ML-r2SCAN+rVV10 predicts that non-crystalline Si$_{23.3}$Ti$_{10}$O$_{66.7}$ (remark: a learned potential made the glass) has a density (d) of 2.53 g/cm³. ML-r²SCAN gives ZnAl$_2$O$_4$ (#227) an average linear thermal expansivity at room temperature of 5.6 ppm/°C. ML-r²SCAN gives amorphous Sr65Sb35 oxide (remark: a learned potential made the glass) a formation energy per atom of -2.61 eV atom⁻¹. ML-r2SCAN+rVV10 with HSE06 band edges gives O on Se's site in AlSiSe3 (P-31m) (remark: further charges may be stable) a charge-state transition level (0/-) referenced to the VBM of 2.25 eV. ML-r²SCAN gives Zr$_2$Ti$_2$Cu (#71) a shear modulus μ of 41.3 GPa. ML-r²SCAN predicts that SrRhCuP$_2$ (#140) has a plasma frequency of 4.19 eV. ML-HSE gives Cd$_4$NiO$_5$ (#36) a formation energy of -1.03 eV atom⁻¹. ML-r2SCAN+rVV10 gives Si and In on each other's sites in In2SiS (I-42d) (charge: 0) a swap energy ΔE$_{swap}$ for two nearby atoms of 1.57 eV. ML-r²SCAN gives crystalline MoRh on amorphous HfO2 with 4.5 O/nm² between them (remark: a learned potential made the glass) an unrelaxed interfacial separation energy per unit area of 2.69 J m⁻². ML-r2SCAN+U gives the (130) surface of CaW2O4 (C2221) (from the bulk band edges) an ionization potential of 3.58 eV. ML-HSE06+SOC gives the junction between In$_{0.9375}$Al$_{0.0625}$As$_{0.125}$P$_{0.875}$ and In$_{0.5625}$Al$_{0.4375}$As$_{0.5}$P$_{0.5}$, pseudomorphic on GaSb(001) (remark: this method failed a lab check) a conduction band offset (second layer relative to the first layer) of 0.28 eV. ML-r2SCAN+rVV10 predicts that a film of Rh(111) on ZnAl$_2$O$_4$(001) (remark: this method failed a lab check) has a W$_{sep}$ of 1.18 J m⁻². ML-PBEsol+SOC gives Y$_5$Si$_2$Sb (#140) an electron-phonon resistivity at 300 K of 119 uOhm cm. ML-r2SCAN+rVV10 gives a (109)-oriented surface of Sc$_4$GeS$_2$ (#139) a workfunction of 3.32 eV. ML-HSE predicts that N on Sn's site in BaSnF6 (R-3) (remark: further charges may be stable) has a charge-state transition level (+/0) referenced to the VBM of 3.10 eV. ML-r²SCAN predicts that amorphous Hf71V17Si12 oxide (remark: a learned potential made the glass) has a dielectric constant κ (static) of 16.4. ML-r²SCAN gives a dilute Mn solute in Ge (I4/mmm) an E$_{sol}$ relative to the pure solute element of 0.59 eV. ML-r²SCAN predicts that a (0001)-oriented surface of Y$_2$ZrNi$_3$P$_3$ (#194) has a workfunction of 2.97 eV. ML-HSE06+SOC gives the junction between AlGaSb (Al content 75%) and In$_{0.8125}$Al$_{0.1875}$As$_{0.5}$P$_{0.5}$, pseudomorphic on InP(001) (remark: this method failed a lab check) a valence band offset (first layer relative to the second layer) of 0.86 eV. ML-r2SCAN+rVV10 predicts that non-crystalline Zr$_{24.8}$Ba$_{12.8}$O$_{62.4}$ (remark: a learned potential made the glass) has a modulus of elasticity of 82 GPa. ML-r²SCAN predicts that La2HfScTi2Zn2 (Cm) has a shear modulus μ of 29.8 GPa. ML-HSE06+D3 predicts that CsAl$_2$SbS$_2$ (#131) has a predicted band gap E$_g$ of 1.77 eV. ML-HSE06+SOC predicts that the junction between AlGaN (Al content 18.75%) and ZnO, pseudomorphic on GaN(0001) (remark: this method failed a lab check) has a conduction band offset (second layer relative to the first layer) of -0.61 eV. ML-r²SCAN predicts that Ra$_2$Li$_6$LuBiO$_{10}$ (#225) has a shear modulus μ of 47.6 GPa. ML-r²SCAN gives the (310) surface of Mg3Zn (Pm-3n) a γ$_{surf}$ of 0.80 J m⁻². ML-r²SCAN gives Hf$_8$Mg$_2$Ta$_3$Ga$_2$Cu$_2$ (#123) a bulk elastic modulus of 114 GPa. ML-RPBE gives the (0001) surface of Cr3CoS8 (R-3m) a RPBE adsorption energy of C of 3.81 eV. ML-optB86b-vdW predicts that Pt$_2$O (#164) has a predicted band gap E$_g$ of 0.00 eV. ML-HSE gives SrTeO$_4$ (#15) a predicted band gap E$_g$ of 3.95 eV. ML-r²SCAN predicts that a (0001)-oriented surface of Cu$_9$Zn (#166) has a workfunction of 4.77 eV. ML-DD-RSH-CAM predicts that a phosphorus substitutional on arsenic in ZnLa$_4$As$_4$S (#160) (remark: further charges may be stable) has a charge-state transition level (0/-) referenced to the VBM of 0.88 eV. ML-HSE06+SOC gives the junction between InGaAs (In content 62.5%) and In$_{0.0625}$Al$_{0.5625}$Ga$_{0.375}$As$_{0.4375}$Sb$_{0.5625}$, pseudomorphic on GaAs(001) (remark: this method failed a lab check) a conduction band offset (second layer relative to the first layer) of 0.72 eV.